TlLuMo2O8 (P4/nnc, tetragonal) was studied in ML-HSE, where its estimated band-gap energy equals 4.50 eV.
C28H32NiP2S2 (P-1, triclinic) was studied in ML-HSE, where its estimated band-gap energy equals 3.28 eV.
V2SnO7 (P-1, triclinic) was studied in ML-HSE06+D3, where its estimated band-gap energy equals 4.04 eV.
Within ML-HSE, Ba2LuBiO6 (R-3) is found to have an estimated band-gap energy of 3.38 eV.
Within ML-HSE, Cs2BeAlTiO4(AsO4) (Pc, monoclinic) is found to have an estimated band-gap energy of 5.92 eV.
BaPbTi2O6 (Amm2, orthorhombic) was studied in ML-G0W0 with spin-orbit coupling, where its estimated band-gap energy equals 3.62 eV.
TaSbPtS4O2 (P4/nmm, tetragonal) was studied in ML-HSE, where its estimated band-gap energy equals 0.28 eV.
Within ML-HSE, Ba2PdTe4 (C2/m, monoclinic) is found to have an estimated band-gap energy of 0.00 eV.
Sr8Ca8Zn7Sn (Ibca) was studied in ML-HSE, where its estimated band-gap energy equals 0.00 eV.
Within ML-HSE, SiOF2 (P4/mmm, tetragonal) is found to have an estimated band-gap energy of 8.39 eV.
CaSi2S5 (I-42d, tetragonal) was studied in ML-HSE, where its estimated band-gap energy equals 4.00 eV.
Within ML-GW (G0W0@r2SCAN), Sr4As2O (I4/mmm, tetragonal) is found to have an estimated band-gap energy of 2.30 eV.
Within ML-HSE, C2H6ClN5 (P212121) is found to have an estimated band-gap energy of 5.72 eV.
Within ML-HSE, Be4UO7 (F-43m, cubic) is found to have an estimated band-gap energy of 3.43 eV.
Within ML-HSE, Na2HgF4 (I41/amd, tetragonal) is found to have an estimated band-gap energy of 4.05 eV.
Na4Pr4Si7GeAs16 (P-1) was studied in ML-HSE (remark: 4f levels left out), where its estimated band-gap energy equals 1.05 eV.
Within ML-HSE, Sr3Ga2Ge3 (Cmcm) is found to have an estimated band-gap energy of 0.00 eV.
ordered Rb0.375K0.625H (P1, triclinic) was studied in ML-HSE, where its estimated band-gap energy equals 4.13 eV.
Within ML-GW (G0W0@r2SCAN), Na2ZrO4 (I41/a) is found to have an estimated band-gap energy of 6.01 eV.
Mg4Al6O13 (I-43m, cubic) was studied in ML-HSE, where its estimated band-gap energy equals 5.79 eV.
Ba2Cu4SnSb3 (P-4m2) was studied in ML-HSE, where its estimated band-gap energy equals 0.00 eV.
In2Ga3Sb3S3 (Cm) was studied in ML-HSE, where its estimated band-gap energy equals 1.08 eV.
B2S2ICl (Cm) was studied in ML-HSE, where its estimated band-gap energy equals 3.52 eV.
Within ML-HSE, TiCu2O4 (P4122, tetragonal) is found to have an estimated band-gap energy of 2.92 eV.